* BaFe$_2$S$_4$ [Fddd, orthorhombic]: ML-r2SCAN+rVV10 (remark: without LO-TO splitting) highest optical phonon frequency at Γ 405 cm-1